{"formula": "a-Al2O3–MgO–SiO2–HfO2 (26.6 mol% Al2O3, 36.7 mol% MgO, 20.3 mol% SiO2, 16.5 mol% HfO2)", "xc": "ML-r2SCAN+rVV10", "remark": "a learned potential made the glass", "formation energy per atom (E_form) [eV per atom]": -3.2}
{"formula": "amorphous Zr48W34Hf18 oxide", "xc": "ML-r2SCAN+rVV10", "remark": "a learned potential made the glass", "formation energy per atom (E_form) [eV per atom]": -3.1}
{"formula": "a-ZnO-MgO (molar ratio 51:49)", "xc": "ML-r2SCAN+rVV10", "remark": "a learned potential made the glass", "formation energy per atom (E_form) [eV per atom]": -2.1}
{"formula": "amorphous C87B6Te7 at 2.551 g/cm³", "xc": "ML-r2SCAN+rVV10", "remark": "a learned potential made the glass", "formation energy per atom (E_form) [eV per atom]": 0.6}
{"formula": "a-Al2O3–La2O3–HfO2–SiO2 (66.4 mol% Al2O3, 10.6 mol% La2O3, 12.4 mol% HfO2, 10.6 mol% SiO2)", "xc": "ML-r2SCAN+rVV10", "remark": "a learned potential made the glass", "formation energy per atom (E_form) [eV per atom]": -3.3}
{"formula": "amorphous Fe75Si25 oxynitride with 44% N", "xc": "ML-r2SCAN+rVV10", "remark": "a learned potential made the glass", "formation energy per atom (E_form) [eV per atom]": -1.4}
{"formula": "a-Ta2O5–Al2O3–Ga2O3 (71 mol% Ta2O5, 27 mol% Al2O3, 2 mol% Ga2O3)", "xc": "ML-r2SCAN+rVV10", "remark": "a learned potential made the glass", "formation energy per atom (E_form) [eV per atom]": -3.0}
{"formula": "a-Ge15Si23Te62 (at.%)", "xc": "ML-r2SCAN+rVV10", "remark": "a learned potential made the glass", "formation energy per atom (E_form) [eV per atom]": 0.0}
{"formula": "Mo66W23Si11 amorphous alloy (at.%)", "xc": "ML-r2SCAN", "remark": "a learned potential made the glass", "formation energy per atom (E_form) [eV per atom]": 0.2}
{"formula": "a-B27H5Si68 (2.420 g/cc)", "xc": "ML-r2SCAN+rVV10", "remark": "a learned potential made the glass", "formation energy per atom (E_form) [eV per atom]": 0.3}
{"formula": "a-Si0.5Al0.35Sr0.15O0.12N1.04", "xc": "ML-r2SCAN+rVV10", "remark": "a learned potential made the glass", "formation energy per atom (E_form) [eV per atom]": -1.4}
{"formula": "a-Ga17Ag13Se70 (at.%)", "xc": "ML-r2SCAN+rVV10", "remark": "a learned potential made the glass", "formation energy per atom (E_form) [eV per atom]": -0.2}
{"formula": "a-Ge7Sb12Te36S45 (at.%)", "xc": "ML-r2SCAN+rVV10", "remark": "a learned potential made the glass", "formation energy per atom (E_form) [eV per atom]": -0.1}
{"formula": "a-Si0.59Ca0.38Y0.03O0.69N0.61", "xc": "ML-r2SCAN+rVV10", "remark": "a learned potential made the glass", "formation energy per atom (E_form) [eV per atom]": -2.3}
{"formula": "a-In2O3–La2O3–SnO2–HfO2 (32.1 mol% In2O3, 20.6 mol% La2O3, 29 mol% SnO2, 18.3 mol% HfO2)", "xc": "ML-r2SCAN+rVV10", "remark": "a learned potential made the glass", "formation energy per atom (E_form) [eV per atom]": -2.6}
{"formula": "amorphous Si70Mg30 oxynitride with 32% N", "xc": "ML-r2SCAN+rVV10", "remark": "a learned potential made the glass", "formation energy per atom (E_form) [eV per atom]": -2.3}
{"formula": "a-Al2O3–La2O3–HfO2–Ta2O5 (83.7 mol% Al2O3, 4.8 mol% La2O3, 7.7 mol% HfO2, 3.8 mol% Ta2O5)", "xc": "ML-r2SCAN+rVV10", "remark": "a learned potential made the glass", "formation energy per atom (E_form) [eV per atom]": -3.3}
{"formula": "amorphous Nb71Ta19W10 oxide", "xc": "ML-r2SCAN+rVV10", "remark": "a learned potential made the glass", "formation energy per atom (E_form) [eV per atom]": -2.8}
{"formula": "a-W28Si19O23H30 (at.%, 2.083 g/cc)", "xc": "ML-r2SCAN+rVV10", "remark": "a learned potential made the glass", "formation energy per atom (E_form) [eV per atom]": -0.8}
{"formula": "amorphous Y52Hf30Fe18 oxynitride with 25% N", "xc": "ML-r2SCAN+rVV10", "remark": "a learned potential made the glass", "formation energy per atom (E_form) [eV per atom]": -3.0}
{"formula": "a-Ba0.48Ta0.43Zn0.09O0.79N0.57", "xc": "ML-r2SCAN+rVV10", "remark": "a learned potential made the glass", "formation energy per atom (E_form) [eV per atom]": -2.3}
{"formula": "amorphous Fe78Co15P7", "xc": "ML-r2SCAN", "remark": "a learned potential made the glass", "formation energy per atom (E_form) [eV per atom]": 0.0}
{"formula": "a-Si43Te3Se54 (at.%)", "xc": "ML-r2SCAN+rVV10", "remark": "a learned potential made the glass", "formation energy per atom (E_form) [eV per atom]": -0.3}
{"formula": "a-In46As31S23 (at.%)", "xc": "ML-r2SCAN+rVV10", "remark": "a learned potential made the glass", "formation energy per atom (E_form) [eV per atom]": -0.4}